# Learned estimates of DFT results for materials that may not exist

According to ML-r²SCAN, (Ca,U)O_x-inserted amorphous SiO2/HfO2 (inserted cations: 50% Ca, 50% U) (remark: a learned potential made the glass; this method failed a lab check; the HfO2 is largely crystalline) has a threshold voltage shift of -0.382 V.

According to ML-r²SCAN, HfSr3Si10Se12O13 in I-4, no. 82 has a CBM effective mass of 0.95 m_e.

According to ML-r²SCAN, a (001)-oriented FeGeF7 surface in P21, no. 4 has an ionization energy of 9.89 eV.

According to ML-HSE, Sr2SiCN4 in P213, no. 198 has a clamped-ion dielectric permittivity ε(∞) of 3.76.

According to ML-r2SCAN+rVV10, cubic CaTe(100) grown on rhombohedral Bi2Se3(0001) (remark: this method failed a lab check) has a W_sep of 0.32 J m⁻².

According to ML-r2SCAN+rVV10 with HSE06 band edges, cubic SrF2(110) deposited on cubic NaCl(100) has a band offset VBM(SrF2) − VBM(NaCl) of -2.11 eV.

At the ML-GGA-PBEsol level, In2AgLa3 in P-3m1, no. 164 shows an electrical resistivity at 300 K of 132 μΩ-cm.

According to ML-r²SCAN, an isolated Sr solute atom in fcc Pd has a solution energy relative to the elemental solute of -0.58 eV.

According to ML-r²SCAN, the (100) surface of GdCdSn2 in Cmcm has a γ_surf of 0.68 J m⁻².

At the ML-r²SCAN level, a (111)-oriented MnCo3N4 surface in P-43m, no. 215 shows an E_vac − E_F of 4.98 eV.

According to ML-r2SCAN+rVV10, 1L-MoSe2 contacted by Sc(0001) has a W_ad (unrelaxed) of 2.19 J m⁻².

According to ML-r2SCAN+rVV10 with HSE06 band edges, 1L-MoSSe (S side down) contacted by Mg(10-10) (remark: this method failed a lab check) has a φ_Bn of 0.27 eV.

At the ML-r2SCAN+rVV10 with HSE06 band edges level, 1L-WSSe (S side down) contacted by Mo(111) (remark: this method failed a lab check) shows a φ_Bn of 0.65 eV.

At the ML-r2SCAN+rVV10 level, amorphous Bi11Se52In37 (remark: a learned potential made the glass) shows a Young's modulus (Y) of 33.8 GPa.

According to ML-r2SCAN+rVV10, amorphous Si–Sr–La–O–N (26.2 at.% Si, 10.1 at.% Sr, 4 at.% La, 41.8 at.% O and 17.9 at.% N) (remark: a learned potential made the glass) has a Young's modulus (Y) of 89 GPa.

According to ML-r2SCAN+rVV10, a (-111)-oriented CaLiNaGe surface in P-1, no. 2 has a γ_surf of 0.65 J m⁻².

According to ML-r2SCAN+rVV10, amorphous BaSbTeSe (atomic ratio Ba:Sb:Te:Se = 34:9:23:34) (remark: a learned potential made the glass) has a Young's modulus (Y) of 26.6 GPa.

At the ML-r²SCAN level, In2MgSrO5 in P21, no. 4 shows a valence-band hole effective mass of 3.01 m_e.

At the ML-r²SCAN level, Zn in Pt at 750 K shows a ΔG_seg (bulk → GB) of 0.02 eV.

According to ML-r2SCAN+rVV10, ScTeI7 in R-3, no. 148 has a valence-band hole effective mass of 2.01 m_e.

At the ML-r2SCAN+rVV10 level, NdBO3 in Pnma, no. 62 shows a CBM effective mass of 1.65 m_e.

According to ML-r2SCAN+rVV10 with HSE06 band edges, a Bi antisite on the S site in ScBi2AgS5 in Cmc21, no. 36 (at the chemical potential limit most favorable to the defect) (remark: further charges may be stable) has a formation energy (E_F = E_g/2) of 1.69 eV.

At the ML-r²SCAN level, Sn12CuSi16Sb3 in P1, no. 1 shows a formation energy of 0.12 eV/atom.

According to ML-r2SCAN with HSE06 band edges, the S vacancy in BeS in R3m, no. 160 (remark: further charges may be stable) has a (0/-1) thermodynamic transition level above the valence band edge of 3.88 eV.

At the ML-r²SCAN level, a (102)-oriented Al2Ir3In surface in P4/mmm, no. 123 shows an E_vac − E_F of 4.83 eV.

According to ML-r2SCAN+rVV10, VTiSrTl5S8 in P21212, no. 18 (calculated at 300 K) has a κ_L (isotopically pure) of 0.33 W m-1 K-1.

At the ML model of a learned potential level, amorphous GeSiTeSe (atomic ratio Ge:Si:Te:Se = 31:6:16:47) shows a ρ of 4.35 g/cm3.

At the ML-r²SCAN level, a Mo3Be/a-SiO2 stack (remark: a learned potential made the glass) shows a W_sep (unrelaxed) of 1.83 J m⁻².

At the ML-r²SCAN level, amorphous Y67Cu33 oxide (remark: a learned potential made the glass) shows an ε(0) of 17.8.

At the ML-r²SCAN level, La3PuZr12Ge6Ru3 in P4/mmm, no. 123 shows a shear elastic modulus of 49 GPa.

According to ML-r²SCAN, IrAuSn in Pnma has a Drude plasma energy ħΩ_p of 4.41 eV.

According to ML-r2SCAN with HSE06 band edges, La on Si's site in CaSiS3 in P-43m (in the growth that favours it most) (remark: further charges may be stable) has a formation energy (E_F = E_g/2) of 2.12 eV.